These calculated values have been blurred a little, so none is exact

We ran approximate HSE06 on the F–Al complex (F_{i}–Al_{Zr}) in monoclinic O2Zr (remark: Al_Zr–F_i(0) can rearrange into a lower defect; Al_Zr–F_i can rearrange into a lower defect; the host may rearrange around F_i(0); F_i can rearrange into a lower defect) and found that its pair binding energy ((Al_{Zr}–F_{i}) (q = 0) formed from Al_{Zr} (q = 0) + F_{i} (q = 0), energy released on pairing) is 1.9 eV.
We ran approximate HSE06 on the Ti–Si complex (Ti_{Hf}–Si_{Hf}) in hafnon (HfO4Si) and found that its pair binding energy ((Si_{Hf}–Ti_{Hf}) (q = 0) formed from Si_{Hf} (q = 0) + Ti_{Hf} (q = 0), energy released on pairing) is 0.5 eV.
When the Y–C complex (Y_{Al}–C_{Al}) in α-Al2O3 is calculated with approximate HSE06 (remark: C_Al–Y_Al(-4) has rearranged away from the named sites; the host may rearrange around C_Al–Y_Al(-4); C_Al–Y_Al(-5) can rearrange into a lower defect; C_Al–Y_Al(-5) has rearranged away from the named sites; the host may rearrange around C_Al–Y_Al(-5); C_Al–Y_Al(-5) may not be converged), the ε(4-/5-) − E_v is 7.23 eV.
When the P–Be complex (P_{Si}–Be_{Si}) in 4H-CSi is calculated with approximate HSE06, the pair binding energy ((Be_{Si}–P_{Si}) (q = 0) formed from Be_{Si} (q = -1) + P_{Si} (q = +1), energy released on pairing) is 0.82 eV.
When the vacancy–Al complex (V_{O}–Al_{Zr}) in ordered Hf0.5Zr0.5O2 [Pc] (long-range-ordered alloy) is calculated with approximate HSE06, the ε(-/3-) − E_v is 5.44 eV.
We ran approximate HSE06 on the Ti–Sr complex (Ti_{Hf}–Sr_{Hf}) in ferroelectric orthorhombic HfO2 (remark: the host may rearrange around Sr_Hf–Ti_Hf(+2); the host may rearrange around Sr_Hf(+2)) and found that its pair binding energy ((Sr_{Hf}–Ti_{Hf}) (q = +2) formed from Sr_{Hf} (q = +2) + Ti_{Hf} (q = 0), energy released on pairing) is 0.54 eV.
When the N–Sc complex (N_{i}–Sc_{Al}) in wurtzite AlN is calculated with approximate HSE06, the pair binding energy ((Sc_{Al}–N_{i}) (q = +1) formed from Sc_{Al} (q = 0) + N_{i} (q = +1), energy released on pairing) is -0.4 eV.
When C on S's site next to O on S's site in 2H-MoS2 [P63/mmc] is calculated with approximate HSE06 (remark: C_S–O_S(-1) has its parts in two layers; at or just beyond a band edge in HSE06), the E_c − ε(-/2-) is 0.36 eV.
When the vacancy–Zr complex (V_{O}–Zr_{Sc}) in bixbyite O3Sc2 is calculated with approximate HSE06, the ε(-/2-) − E_v is 5.43 eV.
We ran approximate HSE06 on the vacancy–C complex (V_{Ga}–C_{Ga}) in hexagonal GaN and found that its pair binding energy ((C_{Ga}–V_{Ga}) (q = -2) formed from C_{Ga} (q = +1) + V_{Ga} (q = -3), energy released on pairing) is 2.47 eV.
We ran approximate HSE06 on Mg on In's site next to a vacancy of In in bixbyite In2O3 [Ia-3] (remark: Mg_In–v_In(-4) may not be converged) and found that its pair binding energy ((Mg_{In}–V_{In}) (q = -4) formed from Mg_{In} (q = -1) + V_{In} (q = -3), energy released on pairing) is -0.76 eV.
We ran approximate HSE06 on the Ge–Al complex (Ge_{C}–Al_{C}) in C [Fd-3m] and found that its ε(0/-) − E_v is 3.48 eV.
We ran approximate r2SCAN on diffusion of the Mo_{Rh}-V_{Rh} complex in fcc Rh [Fm-3m] and found that its migration barrier for 3D diffusion is 1.65 eV.
When the Au–Al complex (Au_{Si}–Al_{Si}) in diamond cubic Si [Fd-3m] is calculated with approximate HSE06, the ε(+/0) − E_v is 0.4 eV.
When the B–Al complex (B_{N}–Al_{B}) in h-BN [P63/mmc] is calculated with approximate HSE06, the pair binding energy (neutral pair from neutral constituents, energy released on pairing) is 0.97 eV.
When Zr on La's site next to interstitial O in hexagonal La2O3 [P-3m1] is calculated with approximate HSE06 (remark: the host may rearrange around Zr_La–O_i(-3)), the pair binding energy ((Zr_{La}–O_{i}) (q = -3) formed from Zr_{La} (q = -1) + O_{i} (q = -2), energy released on pairing) is 0.79 eV.
We ran approximate HSE06 on the vacancy–Ge complex (V_{Si}–Ge_{Si}) in beta-N4Si3 (remark: Ge_Si–v_Si can rearrange into a lower defect; v_Si can rearrange into a lower defect) and found that its pair binding energy (neutral pair from neutral constituents, energy released on pairing) is -0.24 eV.
We ran approximate HSE06 on Sn interstitial migration in ordered zinc-blende In0.5Ga0.5As [P-4m2] (doubly positive) (remark: In r2SCAN a form with the displaced host atom further from the guest, or the host further rearranged, lies up to 0.1 eV below the lowest compact form) and found that its migration energy in the (0 0 1) plane is 1.15 eV.
When Te on As's site next to a vacancy of Ga in zinc-blende GaAs [F-43m] is calculated with approximate HSE06, the E_c − ε(-/2-) is 1.23 eV.
When H migration by the interstitial mechanism in MgO [Fm-3m] (rock-salt, charge -1) is calculated with approximate HSE06, the migration barrier for 3D diffusion is 0.97 eV.
We ran approximate HSE06 on C on O's site next to interstitial H in alpha-quartz SiO2 [P3221] (remark: the host may rearrange around C_O–H_i(-3); C_O–H_i(-3) may not be converged; at or just beyond a band edge in HSE06) and found that its ε(-/3-) − E_v is 8.42 eV.
When Ru interstitial migration in rutile GeO2 [P42/mnm] (doubly positive) is calculated with approximate HSE06, the barrier to migration in the [1 0 0] direction is 2.87 eV.
When the vacancy–Hf complex (V_{O}–Hf_{Al}) in rhombohedral AlLaO3 is calculated with approximate HSE06, the ε(3+/2+) − E_v is 2.49 eV.
We ran approximate HSE06 on the Si–As complex (Si_{B}–As_{B}) in c-AsB and found that its ε(2+/+) − E_v is 1.44 eV.
When Ta interstitial migration in ordered crystalline GaInO4Zn [P2/m] (net charge +5) is calculated with approximate r2SCAN (remark: The r2SCAN search in the smaller supercell gave a path whose top lies 0.4 eV above this path's highest saddle in that same cell; In r2SCAN a form with the displaced host atom further from the guest, or the host further rearranged, lies up to 1.2 eV below the lowest compact form), the barrier to migration in the [0 1 0] direction is 2.36 eV.
When diffusion of the Re_{Ta}-V_{Ta} complex in rock-salt CTa [Fm-3m] is calculated with approximate r2SCAN (remark: The lowest form has the vacancy as far from the guest as the definition allows, so they may repel, and be kept together only by the definition), the migration barrier for 3D diffusion is 5.04 eV.
When diffusion of the Be_{Al}-V_{Al} complex in zinc-blende AlAs [F-43m] (net charge -4) is calculated with approximate r2SCAN (remark: The guest and the vacancy have formal charges of one sign, so they may repel, and be kept together only by the definition), the migration barrier for 3D diffusion is 1.46 eV.
We ran approximate HSE06 on the vacancy–Sb complex (V_{Sn}–Sb_{Sn}) in rutile O2Sn (remark: Sb_Sn–v_Sn(+1) can rearrange into a lower defect; the host may rearrange around Sb_Sn–v_Sn(+1); the host may rearrange around Sb_Sn–v_Sn(0); Sb_Sn–v_Sn can rearrange into a lower defect) and found that its E_c − ε(+/0) is 1.92 eV.
When the Sn–B complex (Sn_{Ge}–B_{Ge}) in diamond-cubic Ge [Fd-3m] is calculated with approximate HSE06, the pair binding energy ((B_{Ge}–Sn_{Ge}) (q = -1) formed from B_{Ge} (q = -1) + Sn_{Ge} (q = 0), energy released on pairing) is 0.31 eV.
When diffusion of the Ga_{Ca}-V_{Ca} complex in fluorite-type CaF2 [Fm-3m] (singly negative) is calculated with approximate r2SCAN, the migration barrier for 3D diffusion is 1.65 eV.
We ran approximate HSE06 on Zn on Ga's site next to a vacancy of P in zinc-blende GaP [F-43m] and found that its ε(-/2-) − E_v is 1.69 eV.
When the Sc–Sc complex (Sc_{Ti}–Sc_{Ti}) in antiferrodistortive O3SrTi is calculated with approximate HSE06 (remark: sensitive to the host's soft mode; the perfect host can distort, which the reference lacks), the E_c − ε(0/2-) is 2.96 eV.